Approximate values from a learned model (not first-principles results)

Calculations on Cd5OSe3S [P3m1] with ML-r2SCAN yield a compression modulus of 59 GPa.
With ML-r2SCAN+rVV10, we obtain for Gd2EuS4 [I-42d] (temp. 300 K) an isotopically pure lattice thermal conductivity of 1.94 W/m-K.
Calculations on R-3m KNdS2(10-11) on P42/mnm SnO2(100) with ML-r2SCAN+rVV10 (remark: this method failed a lab check) yield a work of separation W_sep of 0.75 J/m^2.
With ML-r2SCAN, we obtain for the interface between AuCu and CdTe (110) an interfacial energy of 0.72 J/m^2.